Estimated by a model fitted to DFT

ML-predicted r2SCAN+rVV10 predicts that Ti3O(10-10)/V5Si3(101) has a work of separation of 4.35 J m-2.